compound	space group	method	result
pyrite-type magnesium peroxide	-	ML-r²SCAN	clamped-ion permittivity ε∞ computed with the r2SCAN functional 2.9
AlCu3LaO12Tc3	R-3	ML-r2SCAN+U	ΔHf -2.0 eV/atom
monoclinic Ga2Se3 (010)/cubic Na2Se (111) heterostructure	-	ML-r2SCAN+rVV10 with HSE06 band edges	valence band offset (Ga2Se3 relative to Na2Se) 0.3 eV
Y5Mg15ZnPt18Au4	Cm	ML-r²SCAN	unscreened plasma frequency 3.5 eV
Al2Zn2Ge3Pd3F30	C2/m	ML-r2SCAN+rVV10	conduction-band effective mass 12 m_e
Ca3S10Sb3SrTl3	C2/c	ML-G0W0 with spin-orbit coupling	predicted band-gap energy 2.2 eV
B2BaO6Th	Pmn21	ML-HSE	predicted band-gap energy 6.4 eV
Ti2N on top of SiGe (001)	-	ML-r²SCAN	interfacial energy 1.2 J/m²